Surrogate-model predictions

Compound; Space group; System; Theory; Migration barrier [eV]
rutile titanium(IV) oxide; -; interstitial Ta diffusion, q=+3; ML-r2SCAN; 1.76
Sc2O3; Ia-3; C migration by the vacancy mechanism, bixbyite, on O's site, paired with a vacancy of O, charge 0; ML-predicted r2SCAN; 2.05
rutile tin(IV) oxide; -; interstitial Hf diffusion, q=+2; surrogate r2SCAN; 1.58
SiC; F-43m; In migration by the vacancy mechanism, 3C, on Si's site, paired with a vacancy of Si, charge 0; estimated HSE06; 6.46
fluorite-type calcium difluoride; -; vacancy-assisted diffusion of substitutional N on F sites, q=-1; ML-estimated HSE06; 1.46
Al2O3; C2/m; I migration by the vacancy mechanism, θ-phase, on O's site, paired with a vacancy of O, charge +3; ML-predicted r2SCAN; 2.64
garnet Y3Al5O12; -; interstitial Br diffusion, q=+1; ML-estimated r2SCAN; 1
zinc-blende gallium monophosphide; -; interstitial Zr diffusion, q=0; surrogate r2SCAN; 1.68
CdTe; F-43m; C migration by the interstitial mechanism, zinc-blende, charge -2; surrogate r2SCAN; 0.84
bixbyite diindium trioxide; -; interstitial Al diffusion, q=+1; estimated r2SCAN; 1.41
monoclinic hafnium(IV) oxide; -; interstitial vanadium diffusion, q=0; ML-estimated r2SCAN; 2.62
MgO; Fm-3m; Te migration by the interstitial mechanism, rock-salt, charge +2; estimated r2SCAN; 1.46